# Output of a DFT surrogate for possibly hypothetical materials

ML-r²SCAN run on BeTe(110)/AuAl₂ interface finished: areal energy density of the interface = 0.9 J m-2